* IrNiLa2Ge4 (113) in Amm2: ML-RPBE H adsorption energy (RPBE) -0.25 eV
* Tl(0001) on In2O3(01−12) (corundum structure): ML-r2SCAN+rVV10 with HSE06 band edges n-type SBH -0.17 eV